{"compound": "tetragonal KCa2Cl5", "space_group": "I4/mcm, #140", "method": "ML-hybrid DFT (HSE06)", "birefringence": 0.012}
{"compound": "HfTeO4", "space_group": "R-3m", "method": "ML-PBE0, of the electrons alone, at long wavelengths", "birefringence": 0.172}
{"compound": "triclinic CaMg3Sc2Hg2Se9", "space_group": "P1, #1", "method": "ML-r2SCAN+rVV10 and PBEsol+U", "birefringence": 0.149}
{"compound": "orthorhombic NaSr2Sm7Mn10O34", "space_group": "Cmce, #64", "method": "ML-hybrid DFT (HSE06)", "birefringence": 0.097}
{"compound": "monoclinic Sr3CaV8F48", "space_group": "C2, #5", "method": "ML-r2SCAN and r2SCAN+rVV10", "birefringence": 0.012}
{"compound": "triclinic Li3Zn4S12", "space_group": "P1, #1", "method": "ML-HSE06, on the structure from r2SCAN, of the electrons alone, at long wavelengths", "birefringence": 0.168}
{"compound": "rhombohedral ScAlZnGa2O7", "space_group": "R3m, #160", "method": "ML-DFT (r2SCAN)", "birefringence": 0.020}
{"compound": "Sr2Al6O11", "space_group": "Pnnm", "method": "ML-r2SCAN, of the electrons alone, at long wavelengths", "birefringence": 0.016}